Estimated by a model fitted to DFT

compound & theory & remark & interfacial work of separation [J m⁻²] \\
\hline
Pm-3m LaCd(111) on R3m MoS2(0001) & estimated r²SCAN+rVV10 & this method failed a lab check: work of separation & 1.3 \\
anti-ThCr2Si2-type La2BiO2(101)/trigonal Hf2N2S(0001) stack & estimated r²SCAN+rVV10 & this method failed a lab check: work of separation & 1.11 \\
orthorhombic SrSi6N8(010)/SiO2(001) (P43212) stack & estimated r²SCAN+rVV10 & - & 2.89 \\
P63/mmc WB2(0001) on I4/mmm OsAl2(110) & estimated r²SCAN+rVV10 & this method failed a lab check: work of separation & 4.96 \\
bcc Li(100)/cubic SrO(100) stack & estimated r²SCAN+rVV10 & this method failed a lab check: work of separation & 1.05 \\
R-3m Y2C(0001) on Cmc21 Ag2GeS3(100) & estimated r²SCAN+rVV10 & this method failed a lab check: work of separation & 2.46 \\
orthorhombic Na2S5(110)/tetragonal SnO2(100) stack & estimated r²SCAN+rVV10 & - & 0.56 \\
hexagonal NiSb(10-10)/rhombohedral NaLuS2(0001) stack & estimated r²SCAN+rVV10 & this method failed a lab check: work of separation & 0.43 \\
Pnma NiGe(001) on Pm-3m SrTiO3(100) & estimated r²SCAN+rVV10 & this method failed a lab check: work of separation & 1.04 \\
orthorhombic Ni2Ge(100)/orthorhombic Y3TaO7(010) stack & estimated r²SCAN+rVV10 & this method failed a lab check: work of separation & 1.29 \\
CaCu5-type YCo5(0001)/hexagonal Ta3AlC2(0001) stack & estimated r²SCAN+rVV10 & - & 5.03 \\
P-4m2 InGaAs2(100) [zincblende (110)] on Pnnm In4Se3(010) & estimated r²SCAN+rVV10 & - & 0.48 \\